Machine-learning estimates, not calculations

estimated HSE06 gives the Sr_Hf–Ag_Zr center in HZO (No. 7) (an ordered alloy) (remark: shallow levels aren't counted) a charge-state transition level (−3/−1) referenced to the VBM of 1.55 eV.

ML-estimated HSE06 gives the Vac_Si–B_Si center in β-silicon nitride (remark: shallow levels aren't counted) a charge-state transition level (−5/−4) referenced to the VBM of 4.08 eV.

ML-estimated HSE06 gives O on N's site next to Y on Al's site in wurtzite AlN (P63mc) (remark: shallow levels aren't counted) a charge-state transition level (0/+1) referenced to the VBM of 4.93 eV.

ML-estimated HSE06 predicts that the S_O–C_O center in wurtzite beryllium oxide has a binding energy (positive = bound) for (C_O–S_O)⁺² formed from C_O⁺² + S_O⁰ of 1.63 eV.

ML-HSE06 gives vanadium at an interstitial site adjacent to Sr on a lattice site in silicon-I a binding energy (positive = bound) for E_F at the VBM of 0.72 eV.

ML-predicted r²SCAN predicts that Sc interstitial migration in calcium fluoride (No. 225) (fluorite-type, charge state +3) has a migration barrier of 2.48 eV.

ML-r²SCAN predicts that diffusion of Zr-site C via Zr vacancies in zirconia (No. 14) (monoclinic, charge state -4) has a migration barrier of 3.51 eV.

ML-estimated HSE06 predicts that the Li_i–Na_Ge center in argutite (germanium dioxide) has a binding energy (positive = bound) for E_F at the VBM of 0.21 eV.